Values estimated by a neural network

With ML-r2SCAN meta-GGA, we obtain for AuPS (space group Pnma) an elastic modulus c12 of 11 GPa.